ML estimates:

Compound, Symmetry, Theory, Remark, Highest optical phonon frequency at Γ [1/cm]
orthorhombic Fe2 N4 O13, Fdd2, ML-r2SCAN+U, without LO-TO splitting, 1692